Estimates, from a fitted model

# ML-estimated volume per atom [Å³]; ML-estimated Debye temperature θ_D [K]; ML-estimated bulk modulus [gigapascals]; ML-estimated coefficient of thermal conductivity [W/(m K)]; ML-estimated enthalpy of formation [eV/atom]
KTmZnSe3 is 27, 200, 31, 1.33, -1.6
K2Ni3H6S3O16 is 10.6, 430, 46, 2.48, -1.5
AlTeH4C6Cl3O2 (C2/m, no. 12) is 16.3, 210, 11, 1.81, -0.54
PC2ClF6 is 15.8, 180, 7.8, 1.78, -1.7
Hf2Cd5 is 21, 220, 90, 30.7, -0.12
C5Ti11Br2O3Zr is 12.6, 570, 180, 11.2, -1.6
KDy2AgSe4 is 26, 210, 49, 1.21, -1.7
SmSnNbO6 is 12.9, 450, 160, 3.07, -2.9
NdTl5CoO10 is 13.7, 270, 150, 1.62, -1.3
Ba2.25Ca0.75InCl3F6 is 19.1, 260, 50, 1.02, -3.4
Ni0.06Cu0.94 is 11.7, 350, 140, 220, 0.00
Sr2SmVO6 is 14.7, 400, 110, 2.01, -3.2
CeRhSb0.9Bi0.1 is 23, 240, 90, 1.53, -1.1
RbFeP2S2Cl5 is 26, 180, 16, 1.08, -1.0
K2LiCr3InO12 is 15.4, 310, 31, 1.93, -1.9
W3Na16B3N2O12 is 13.9, 360, 53, 1.73, -1.7